Estimates for ideal, clean interfaces

## trigonal V<sub>6</sub>C<sub>5</sub>(0001) on a rhombohedral PdCoO<sub>2</sub>(0001) substrate
ML-r2SCAN+rVV10 results
work of separation (WoS): 5.9 J/m2

## Ag(001)/rhenium diboride-structured ReB<sub>2</sub>(10−10)
ML-r2SCAN+rVV10 results
remark: this method has passed no lab check, and failed one on pairs that react
interfacial cleavage energy: 3 J/m2

## R-3m RbTmS2(0001) on P-3m1 MgO2H2(0001)
ML-r2SCAN+rVV10 results
work of separation (WoS): 0.2 J/m2

## hexagonal PtSn(10-10) on a cubic Ir(100) substrate
ML-r2SCAN+rVV10 results
work of separation (WoS): 3.3 J/m2

## Pm-3m NdCd(111) on Fm-3m Co2FeAl(100)
ML-r2SCAN+rVV10 results
work of separation (WoS): 3.2 J/m2

## P6/mmm NbAu2(10-10) on Im-3m Na(100)
ML-r2SCAN+rVV10 results
work of separation (WoS): 1.8 J/m2

## tetragonal Sn(101) on a fluorite ThO<sub>2</sub>(111) substrate
ML-r2SCAN+rVV10 results
remark: this method failed a lab check: work of separation
work of separation (WoS): 0.5 J/m2

## hexagonal Zr<sub>5</sub>Al<sub>3</sub>C(0001) on a cubic Xe(111) substrate
ML-r2SCAN+rVV10 results
remark: this method failed a lab check: work of separation
work of separation (WoS): 0.3 J/m2

## cubic C(100) on a pyrite-type RuTe<sub>2</sub>(100) substrate
ML-r2SCAN+rVV10 results
work of separation (WoS): 2.4 J/m2

## α-Mg<sub>3</sub>Sb<sub>2</sub>(10-11) on a zinc-blende ZnTe(100) substrate
ML-r2SCAN+rVV10 results
work of separation (WoS): 0.6 J/m2

## rhombohedral Ga<sub>2</sub>O<sub>3</sub>(01-12) on an aragonite-type NdBO<sub>3</sub>(100) substrate
ML-r2SCAN+rVV10 results
work of separation (WoS): 1.5 J/m2

## cubic TaN(100) on a hexagonal Nb<sub>4</sub>AlC<sub>3</sub>(0001) substrate
ML-r2SCAN+rVV10 results
work of separation (WoS): 3.6 J/m2

## tetragonal CuGaSe<sub>2</sub>(103) on a tetragonal LuPO<sub>4</sub>(110) substrate
ML-r2SCAN+rVV10 results
work of separation (WoS): 0.4 J/m2

## R-3c InBO3(10-14) on Pnma TlAgTe(100)
ML-r2SCAN+rVV10 results
work of separation (WoS): 0.5 J/m2

## TiSi<sub>2</sub>(021) [Cmcm] on a rhombohedral SrSn<sub>2</sub>As<sub>2</sub>(0001) substrate
ML-r2SCAN+rVV10 results
work of separation (WoS): 0.8 J/m2

## P63mc CuI(10-10) on I4/mcm RbN3(001)
ML-r2SCAN+rVV10 results
work of separation (WoS): 0.2 J/m2